Within ML-DFT (r2SCAN), Pd3Pb on InGaP2(110) is found to have an interface energy of 0.08 J/m². the c-BN(110)/ScZn interface was studied in ML-DFT (r2SCAN), where its interface energy equals 2.00 J/m². the GaAs(110)/EuSi2 interface was studied in ML-DFT (r2SCAN), where its interface energy equals -0.17 J/m². the ZnS(110)/HfN interface was studied in ML-DFT (r2SCAN), where its interface energy equals 0.77 J/m². the N-terminated diamond(001)/Ni3B interface was studied in ML-DFT (r2SCAN), where its interface energy equals 3.53 J/m². Within ML-DFT (r2SCAN), RuB2 on AlP(001) is found to have an interface energy of 1.56 J/m². Within ML-DFT (r2SCAN), the BeTe(001)/TaB interface is found to have an interface energy of 2.31 J/m². Within ML-DFT (r2SCAN), ScZn12 on AlGaAs2(001) is found to have an interface energy of 0.58 J/m². the F-terminated diamond(111)/Cr3Si interface was studied in ML-DFT (r2SCAN), where its interface energy equals -2.75 J/m². Within ML-DFT (r2SCAN), PtGa2 on AlN(10-10) is found to have an interface energy of 2.00 J/m². Within ML-DFT (r2SCAN), the 6H-SiC(000-1)/Ni3B interface is found to have an interface energy of 1.49 J/m². the AlP(110)/ErAs interface was studied in ML-DFT (r2SCAN), where its interface energy equals 0.91 J/m². the c-BN(110)/YAu interface was studied in ML-DFT (r2SCAN), where its interface energy equals 2.66 J/m². the AlN(000-1)/Ta2C interface was studied in ML-DFT (r2SCAN), where its interface energy equals 1.78 J/m². Within ML-DFT (r2SCAN), Ca5Si3 on AlSb(001) is found to have an interface energy of -0.49 J/m². Within ML-DFT (r2SCAN), the ZnS(110)/GdSi2 interface is found to have an interface energy of -0.80 J/m².